## Sr2MgWO6 (No. 14)
ML-r²SCAN results
elastic stiffness C13: 97 GPa

## LaCuSeO (No. 14)
ML-r²SCAN results
elastic stiffness C13: 58 GPa

## HfTiBeMo (No. 123)
ML-r²SCAN results
elastic stiffness C13: 103 GPa

## ZrTi2Au5 (No. 139)
ML-r²SCAN results
elastic stiffness C13: 130 GPa

## Y6Ni3Ir19 (P-3m1)
ML-r²SCAN results
elastic stiffness C13: 156 GPa

## Cu(NH3)2I2 (No. 63)
ML-r2SCAN+rVV10 results
elastic stiffness C13: 11 GPa

## Ra3CdSi2O8 (No. 164)
ML-r²SCAN results
elastic stiffness C13: 53 GPa

## Mg4Sc6Al8Ni3Ir2 (No. 12)
ML-r²SCAN results
elastic stiffness C13: 61 GPa

## Nd5Ti2Cr3Ga2Pd (No. 8)
ML-r²SCAN results
elastic stiffness C13: 41 GPa

## C22H34N2Mn2Te20 (No. 2)
ML-r2SCAN+rVV10 results
elastic stiffness C13: 11 GPa

## YCoB4 (Cmmm)
ML-r²SCAN results
elastic stiffness C13: 79 GPa

## Mg2Cu3Ga2 (No. 166)
ML-r²SCAN results
elastic stiffness C13: 36 GPa

## Ba2NiSiO5 (No. 12)
ML-r2SCAN+U results
elastic stiffness C13: 54 GPa

## CdCa2IrO5 (No. 71)
ML-r²SCAN results
elastic stiffness C13: 93 GPa

## Ba4GeS3 (No. 139)
ML-r2SCAN+rVV10 results
elastic stiffness C13: 19 GPa

## BaCoZn2Ga (No. 123)
ML-r²SCAN results
elastic stiffness C13: 14 GPa

## La4IrO7 (No. 12)
ML-r²SCAN results
elastic stiffness C13: 90 GPa

## Ba2TiRh4P3 (No. 115)
ML-r²SCAN results
elastic stiffness C13: 85 GPa

## Zr2AuCu (P-1)
ML-r²SCAN results
elastic stiffness C13: 93 GPa

## Y2Ru2Ga2C (C2/m)
ML-r²SCAN results
elastic stiffness C13: 73 GPa

## Y2MgCoGe2 (No. 129)
ML-r²SCAN results
elastic stiffness C13: 43 GPa

## Rh5CsAl6 (Cmmm)
ML-r²SCAN results
elastic stiffness C13: 43 GPa

## La2Mg3Zn4Pd3Rh12 (No. 156)
ML-r²SCAN results
elastic stiffness C13: 103 GPa

## ordered Ti0.5Zr0.5S0.5Se0.5 (No. 191)
ML-r²SCAN results
elastic stiffness C13: 94 GPa

## Mg2ZnSb2 (No. 156)
ML-r2SCAN+rVV10 results
elastic stiffness C13: 28 GPa

## CdMgS2 (Pna21)
ML-r²SCAN results
elastic stiffness C13: 43 GPa

## Mg2Zn3GeAu16 (P4mm)
ML-r²SCAN results
elastic stiffness C13: 119 GPa

## SrRh3Zn2 (No. 52)
ML-r²SCAN results
elastic stiffness C13: 92 GPa

## ordered Sr0.5Ca0.5NiSn (No. 164)
ML-r²SCAN results
elastic stiffness C13: 32 GPa

## ScZrMoO6 (No. 102)
ML-r2SCAN+U results
elastic stiffness C13: 149 GPa

## LaRhCu (No. 74)
ML-r²SCAN results
elastic stiffness C13: 99 GPa

## Ta7Cr6B8 (P6/m)
ML-r²SCAN results
elastic stiffness C13: 170 GPa